film of KDyS2 (10-14) on Ni2In3 (01-11) by ML-r2SCAN+rVV10 (remark: this method failed a lab check) → ideal work of separation 0.87 J/m2
GaZnAgSe3 [Cm, no. 8] by ML-hybrid DFT (HSE06) → predicted bandgap energy 1.10 eV
La2CaSb2Te3 [P4/nmm, no. 129], (111) surface plane by ML-r2SCAN+rVV10 → specific surface energy 0.63 J/m2
NiZrGe2 [Cmcm, no. 63] by ML-r2SCAN, quasi-harmonic to first order → average linear CTE at 300 K (r2SCAN) 11.3 ppm/K
Ba0.5Pb0.5Ti0.5Ge0.5O3/BaSn0.25Zr0.75O3 heterojunction, pseudomorphic on BaTiO3(001) by an ML model of a dielectric-dependent hybrid + spin-orbit coupling (remark: this method failed a lab check) → band offset VBM(Ba0.5Pb0.5Ti0.5Ge0.5O3) − VBM(BaZr0.75Sn0.25O3) 1.06 eV
film of zinc orthostannate (001) [spinel (100)] on yttrium indium oxide (10-10) by ML-r2SCAN+rVV10 (remark: this method failed a lab check) → ideal work of separation 1.94 J/m2
I4/m Ti5Se4(100) on P-3m1 SrMg2Sb2(10-11), fit 2 by ML-r2SCAN+rVV10 with HSE06 band edges (remark: this method failed a lab check) → n-SBH 0.85 eV
β-Ga1.75Al0.25O3/β-Ga1.5In0.5O3 heterojunction, pseudomorphic on β-In0.25Ga1.75O3(001) by an ML model of a dielectric-dependent hybrid + spin-orbit coupling (remark: this method failed a lab check) → band offset CBM(β-In0.5Ga1.5O3) − CBM(β-Al0.25Ga1.75O3) -0.41 eV